These calculated values have been blurred a little, so none is exact.

For the CBM of Ge relative to Si0.28125Ge0.71875 of a SiGe (71.875% Ge)/Ge heterostructure, pseudomorphic on Si0.28125Ge0.71875(001), approximate HSE06 + SOC yields -0.12 eV.
The table lists the approximate r²SCAN+rVV10 with HSE06 band edges CBM of PbI2 relative to ZrNI for a PbI2/ZrNI van der Waals heterostructure as about -0.08 eV.
Approximate HSE06 predicts the binding energy E_b (> 0 is attractive) for neutral pair from neutral constituents for Al_Zn-Si_Zn in B4 ZnO to be -1.6 eV.
As for Im-3m Cr(100) on P63/mmc BaAgP(10-10) (remark: this method failed a lab check: a barrier's change between two metals on one substrate), the E_c − E_F at the interface with approximate r²SCAN+rVV10 with HSE06 band edges comes out at about 0.4 eV.
Density functional theory with approximate r2SCAN puts the E_b(sol–vac) (attraction positive) for Ir-vacancy-assisted migration of Ir-site Pd in fcc Ir at about 0.1 eV.
The table lists the approximate r2SCAN ΔE_seg (GaSb bulk → interface) for Al replacing Ga at the interface between InAs and the GaSb(001) substrate (1.33×10¹⁴ per cm²) as about 0.0 eV.
